Values estimated by a neural network for known or invented materials (not first-principles results).

Compound	Space group	Case	Functional	Remark	Result
Ca4Al4V3PO20	P-1	at 300 K	ML-DFT-r2SCAN	-	percentage contribution of four-phonon processes to the scattering of heat-carrying phonons 11.6
P6₃/mmc RhTe(10-11)/P6₃/mmc Ti₃SiC₂(0001) junction	-	-	ML-r2SCAN+rVV10	-	contact potential across the interface -0.20 eV
monoclinic Rh₂Zn₂Gd intermetallic	C2/m	-	ML-DFT-r2SCAN	-	imaginary part of the interband dielectric function at 0.5 eV 51
cubic indium platinum selenide InPtSe	P2₁3	-	ML-DFT-r2SCAN	-	equivalent Debye temperature for the first phonon frequency moment 236 K
triclinic HfTi₃Ta intermetallic	P-1	-	ML-DFT-r2SCAN	-	volume-normalised absorption cross-section of a small spherical particle in water over 700–1350 nm 4.22 μm²/μm³
trigonal ClPTe	P3c1	-	ML-r2SCAN+rVV10	-	magnetic moment 0.000 μB/atom
Li2VWO6	P1	-	ML-r2SCAN+U	-	highest magnetic moment on any atom 0.77 Bohr magnetons
ScCo4Sn6	I-42m	-	ML-DFT-r2SCAN	-	solar absorptance αs (opaque) 50.9 %
monoclinic ordered HgSe₁.₅S₀.₅	P2₁	-	ML-r2SCAN+rVV10	-	electron DOS mass mde 0.37 m0
trigonal ordered Mg₂Si₁.₇₅Sn₀.₂₅Ni	P3m1	-	ML-DFT-r2SCAN	-	imaginary part of the interband dielectric function at 0.75 eV 33.7
orthorhombic LuRu₆Al₅ intermetallic	Fmm2	-	ML-DFT-r2SCAN	-	cell volume per atom 14.3 Å³ per atom
AcMg2AsN4	I-42m	-	ML-r2SCAN shifted to the HSE06 gap	-	predicted energy difference ΔE (absorption onset minus band gap) 0.483 eV
amorphous Sb13Al5P82	-	-	ML-r2SCAN+rVV10	a learned potential made the glass	average distance between bonded atoms 2.342 Å
tetragonal CuNpOP	P4/nmm	-	ML-DFT-r2SCAN	-	imaginary part of the interband dielectric function at 1 eV 13.2
monoclinic ordered KIn₃Si₃GeAs₀.₅P₆.₅	P2/m	-	ML-r2SCAN+rVV10	-	magnetic moment 0.000 μB/atom
hexagonal SrNi₂Au₃ intermetallic	P6/mmm	-	ML-DFT-r2SCAN	-	reflectivity at 450 nm 51.0 %